{"formula": "SrCH₂", "sg": "No. 58", "xc": "ML-r²SCANh", "static permittivity": 11.1}
{"formula": "Ca₆Ce₄Pu₃Cd₃Sn₂N₁₈", "sg": "No. 2", "xc": "ML-DFT-r2SCAN", "static permittivity": 33.7}
{"formula": "Ba3(PO4)2", "sg": "P-1", "xc": "ML-DFT-r2SCAN", "static permittivity": 11.4}
{"formula": "Y2MoO6", "sg": "P3", "xc": "ML-DFT-r2SCAN", "static permittivity": 20.7}
{"formula": "Hf₂FeH₃O₃", "sg": "No. 5", "xc": "ML-r²SCAN+U+rVV10 and HSE06", "static permittivity": 18.5}
{"formula": "Ag₂ReTeO₆", "sg": "No. 148", "xc": "ML-DFT-r2SCAN", "static permittivity": 38.0}
{"formula": "RuIn₃₂As₇P₂₄", "sg": "No. 1", "xc": "ML-r²SCAN and r²SCAN+rVV10", "static permittivity": 14.6}
{"formula": "PdSe₂O₇", "sg": "No. 14", "xc": "ML-r²SCAN and HSE06", "static permittivity": 6.21}